Machine-learning estimates, not calculations

Compound  Method  Remark  Work of interfacial separation [J m⁻²]
I4mm BaSrTi₂O₆ (110) [perovskite (100)]/P6₃/mmc MnTe (10-12)  ML-predicted r2SCAN+rVV10  -  0.91
Fm-3m Co(100) on Pa-3 FeS2(100)  ML-predicted r2SCAN+rVV10  this method failed a lab check: work of separation  2.52
Fm-3m BaTe (100)/F-43m BeSe (110)  ML-predicted r2SCAN+rVV10  -  0.32
Pnnm PtGe2(101) on P63/mmc Be(10-11)  ML-predicted r2SCAN+rVV10  -  2.6
P6/mmm YbSi₂ (11-21)/Pmmn Cu₃Sn (001)  ML-predicted r2SCAN+rVV10  -  1.78
I41/amd TbAsO4(110) on I4/mcm CsN3(101)  ML-predicted r2SCAN+rVV10  -  0.76
P6₃/mmc Ti (10-10)/P4/nmm TaMoN (001)  ML-predicted r2SCAN+rVV10  -  3.59
Aea2 Si₂CN₄ (100)/I4/mmm Sr₄P₂O (001)  ML-predicted r2SCAN+rVV10  -  1.21